Estimated by a model fitted to DFT

At the surrogate HSE06 level, La atom at an interstitial site with charge +3 in GeO2 (rutile) shows an energy barrier for diffusion (excluding formation) of 2.29 eV. At the ML-estimated HSE06 level, Fe substituting for Si immediately neighbouring the Sr_Si substitutional defect in β-Si3N4 shows a binding energy for E_F pinned at mid-gap of -0.61 eV. According to ML-r2SCAN, He in interstitial configuration in the +2 charge state in MoS2 (bulk 2H) has a hopping barrier for long-range diffusion of 0.91 eV. At the ML-r2SCAN level, migration of interstitial Au in Si (space group Fd-3m) (diamond-cubic, charge 0) shows an energy barrier for diffusion (excluding formation) of 0.31 eV. At the surrogate HSE06 level, Sn occupying one Ti site as a nearest neighbour of a single Ga atom replacing Ti in rutile TiO2 shows a complex binding energy for total charge +1 of 0.03 eV. According to surrogate HSE06, a complex of a single Ni interstitial and a single Co interstitial at nearest-neighbour separation in 2H-WS2 (space group P63/mmc) (remark: shallow levels aren't counted) has a thermodynamic +1/0 level above the valence band of 1.2 eV. At the estimated HSE06 level, the 1NN complex of Pd on the C sublattice with a single Cr interstitial in C (space group Fd-3m) (remark: shallow levels aren't counted) shows a transition level above valence band (-1/-2) of 5.17 eV. According to ML-estimated HSE06, Bi(i), q = 0 in BN (hexagonal) has a diffusion barrier of 0.3 eV. According to estimated HSE06, a nearest-neighbor pair of Nb replacing a Sn atom and Cd in place of one Sn atom in rutile SnO2 has a pair binding energy for a Fermi level at the valence band's top of 0.17 eV. At the estimated HSE06 level, Ta on the Hf sublattice immediately neighbouring one Re atom in place of a host Hf atom in o-HfO2 (space group Pca21) shows a binding energy (positive if they attract) (Re_Hf(-1) + Ta_Hf(0) → Re_Hf–Ta_Hf(-1)) of 0.43 eV. According to surrogate HSE06, Zn on the Al sublattice as a nearest neighbour of O at an interstitial site in α-Al2O3 has a binding energy of the +1 complex of 0.77 eV. At the ML-HSE06 level, a complex of tin in place of one lanthanum atom and zirconium in place of one lanthanum atom in hexagonal La2O3 (space group P-3m1) shows a binding energy of the pair in charge state -2 of 0.49 eV. According to surrogate HSE06, the Cd_Ga-Y_Ga pair in wurtzite GaN (space group P63mc) has a binding energy of the 0 complex of 0.04 eV. According to ML-HSE06, a nearest-neighbor pair of a zirconium atom occupying an indium site and scandium in place of one indium atom in bixbyite In2O3 (remark: shallow levels aren't counted) has a transition level for +2/+1 relative to the VBM of 0.1 eV. At the ML-predicted HSE06 level, the Cl_Si-H_i pair in 4H-SiC (space group P63mc) shows a binding energy (positive if they attract) (Cl_Si(0) + H_i(-1) → Cl_Si–H_i(-1)) of 1.39 eV. According to ML-estimated HSE06, P on Hf's site next to a vacancy of Zr in HfZrO4 (space group Pc) (an ordered alloy) (remark: shallow levels aren't counted) has a position of the +1/0 level above the VBM of 1.34 eV. According to ML-predicted HSE06, one Li atom in an interstitial position and substitutional Ta on the Zr site on neighbouring sites in monoclinic ZrO2 (remark: shallow levels aren't counted) has a transition level for 0/-1 relative to the VBM of 5.12 eV. According to ML-HSE06, the O interstitial adjacent to Te at a site normally held by O in monoclinic Ga2O3 (remark: shallow levels aren't counted) has a E(+3/+2) − E_VBM of 0.95 eV. At the ML-estimated r2SCAN level, the interstitial Au atom [+1] in WSe2 (bulk 2H) shows a diffusion barrier of 0.88 eV. According to ML-estimated HSE06, the Hf_Al-Ni_i pair in wurtzite AlN has a neutral-state association energy of 0.77 eV. At the ML-predicted HSE06 level, the nearest-neighbour pair of P at a site normally held by Zn and the W-on-In substitution in InGaZnO4 (space group P2/m) (an ordered alloy) (remark: shallow levels aren't counted) shows a +5/+4 level, VBM-referenced of 1.62 eV. According to ML-HSE06, As on Si's site next to interstitial Na in alpha-quartz SiO2 (space group P3221) has a pair binding energy for a Fermi level at mid-gap of 0.65 eV. At the ML-predicted HSE06 level, In_int with charge +1 in LaAlO3 (space group R-3c) (rhombohedral) shows a migration barrier of 1.08 eV. At the ML-estimated HSE06 level, the nearest-neighbour pair of the Co_i defect and Al occupying one Sc site in cubic Sc2O3 (space group Ia-3) shows a charge-conserving binding energy for Al_Sc(0) + Co_i(0) → Al_Sc–Co_i(0) of 0.48 eV. According to ML-estimated HSE06, Cu on Zn's site next to Sc on Zn's site in wurtzite ZnO (space group P63mc) has a defect-pair binding energy for Cu_Zn(0) + Sc_Zn(+1) + e⁻ → Cu_Zn–Sc_Zn(0) of 0.4 eV. At the ML-predicted HSE06 level, interstitial In diffusion in CdTe (space group F-43m) (zinc-blende, charge +1) shows a migration enthalpy of 0.89 eV. At the ML-HSE06 level, the Nb_Zn-F_i pair in zinc-blende ZnS shows a binding energy (positive if they attract) (Nb_Zn(0) + F_i(-1) → Nb_Zn–F_i(-1)) of 0.36 eV. According to estimated HSE06, a complex of a nitrogen atom occupying a fluorine site and a F_i interstitial in fluorite CaF2 (remark: shallow levels aren't counted) has a thermodynamic charge transition level (+4/+3) from the valence band of 0.1 eV. According to surrogate HSE06, the N_O-F_i pair in tetragonal SnO has a fixed-charge binding energy (q = -2) of -0.08 eV. At the ML-estimated HSE06 level, a Hf atom occupying a Ga site next to Te on the As site in zinc-blende GaAs (remark: shallow levels aren't counted) shows an energy of the +2/0 transition above the valence band top of 1.21 eV. At the ML-HSE06 level, Zn on the Be site beside Sc in place of one Be atom in wurtzite BeO (space group P63mc) (remark: shallow levels aren't counted) shows a thermodynamic -1/-3 level above the valence band of 8.89 eV. At the ML-HSE06 level, B on In's site next to Ba on In's site in zinc-blende InP shows a pair binding energy at total charge +1 of 0.64 eV.